Values estimated by a neural network (not simulated directly):

With ML-r2SCAN, we obtain for the interface between CaZr and a-HfO2 (remark: a learned potential made the glass) a unrelaxed work of separation of 3.0 J/m².
With ML-r2SCAN, we obtain for the interface between crystalline MoW and a-ZrO2 (remark: a learned potential made the glass) a unrelaxed work of separation of 2.8 J/m².